{"formula": "RaSnF₆", "sg": "Im3̄m", "case": "(211) surface plane", "xc": "ML-r2SCAN+rVV10", "ionisation energy [eV]": 9.12}
{"formula": "EuI₃", "sg": "C2/m", "xc": "ML-r2SCAN+rVV10", "estimated bandgap energy [eV]": 0.00}
{"formula": "Ru(0001) coating on Zr-terminated ZrB₂(0001) (aluminium diboride structure)", "xc": "ML-r2SCAN+rVV10", "remark": "this method failed a lab check", "ideal work of separation [J/m²]": 5.42}
{"formula": "MgGeO₃(110) [C2/c] contacted by Ag(111) [Fm3̄m]", "xc": "ML-r2SCAN+rVV10 with HSE06 band edges", "remark": "this method failed a lab check", "Schottky barrier height for electrons [eV]": 0.63}
{"formula": "LaMgCuP₂", "sg": "P3m1", "case": "for T = 300 K", "xc": "ML-DFT-r2SCAN", "lattice thermal conductivity κl in the absence of isotopic disorder [W/mK]": 2.81}
{"formula": "N(SeO3)F", "sg": "P21/c", "xc": "ML-DFT-r2SCAN", "hole eff. mass [m_e]": 5.6}
{"formula": "amorphous Ni81B16Si3", "xc": "ML-DFT-r2SCAN", "remark": "a learned potential made the glass", "mass density (ρ) [g/cm³]": 8.44}
{"formula": "GeO₂", "sg": "Pnma", "case": "O vacancy (V_{O}) diffusion, ion charge: -2, path: the easiest", "xc": "ML-HSE06 on a learned potential's paths", "migration energy [eV]": 1.03}